Ba2NiTa3O12 in No. 123 was studied in ML-r²SCAN+U, where its spin polarisation of current equals 91 %.
SrCoO2 in No. 33 was studied in ML-r²SCAN, where its highest phonon frequency equals 625 cm-1.
CoRuZnCd in I-4m2 was studied in ML-r²SCAN, where its interband ε2 (3 eV) equals 13.3.
Cs2ZnSb(TeH)Te3 in P-1 was studied in ML-r²SCAN, where its strongest infrared line equals 411 cm-1.